Predictions of a model fitted to DFT for materials that may not exist (not calculations).

When Ru(0001)/Ti-terminated Ti₃SiC₂(0001) is calculated with ML-r2SCAN+rVV10 (remark: this method failed a lab check), the work of separation is 5.67 J/m².